Source of all values: a machine-learned model estimating the named method's output, not calculations or measurements. Some random noise has been added.

This section concerns BAs with an extra Co atom between lattice sites sitting right next to the Pd interstitial, whose neutral binding energy (referenced to the two isolated neutral defects, positive if pairing is favoured) in ML-estimated HSE06 is 1.6 eV.
In the ML-estimated HSE06 description of the F_Se substitutional defect as a nearest neighbour of Ni at an interstitial site in ZnSe, the binding energy (neutral pair relative to its separate neutral parts, positive if bound) is about 1.2 eV.
Note that the ML-estimated HSE06 defect-pair binding energy (all species neutral, positive for attraction) for one Cr atom in place of a host Cu atom paired with a vacant O site at nearest-neighbour distance in Cu2O is 0.5 eV.
The ML-estimated HSE06 functional places the binding energy for La2O3 containing an extra Cr atom between lattice sites and the La vacancy as nearest neighbours (remark: all defects neutral) at about 7.31 eV.
ML-estimated HSE06 pairwise binding energy for the Mn_i defect and the Pt_i defect in adjacent positions in the Cu2O lattice (remark: all defects neutral): about 2.6 eV.
Result for the nearest-neighbour pair of one Hf atom in place of a host W atom and substitutional N on the S site in monolayer WS2, ML-estimated HSE06 level, neutral-state binding energy: 1.1 eV.
Next is Ag substituting for In immediately neighbouring the Ga vacancy in InGaZnO4 (P2/m) (remark: all defects neutral), where ML-estimated HSE06 puts the pair binding energy at 0.47 eV.
For the pair binding energy (neutral charge states, negative if unbound) for the nearest-neighbour pair of Ga substituting for B and C on the N sublattice in cubic BN, the ML-estimated HSE06 value is 0.85 eV.
The neutral-pair binding energy that ML-estimated HSE06 assigns to a single S interstitial and substitutional P on the As site side by side in BAs is 0.9 eV.
Evaluating the binding energy for the Pd_i defect taken up by the O monovacancy in In2O3 (Ia-3) (remark: all defects neutral) with ML-estimated HSE06 gives 2.3 eV.
The entry for Se substituting for As and one Al atom in an interstitial position side by side in BAs records the ML-estimated HSE06 pair binding energy (energy of the isolated neutral defects minus that of the neutral pair) as about 0.1 eV.
ML-estimated HSE06 | the V_Ce defect in the first coordination shell of Ti at a site normally held by Ce in fluorite CeO2 | association energy (energy released on pairing, with all species neutral) | about 2.2 eV
Going by ML-estimated HSE06, the binding energy (cost of moving the two defects far apart, all species neutral) for the 1NN complex of one Fe atom in an interstitial position with one Fe atom in an interstitial position in HfO2 (P21/c) should be 0.9 eV.
With the ML-estimated HSE06 functional, the neutral-pair binding energy (positive when the pair is more stable than its separate neutral parts) for the Pt_i defect and the Cl_O substitutional defect on neighbouring sites in Cu2O works out to 1.74 eV.
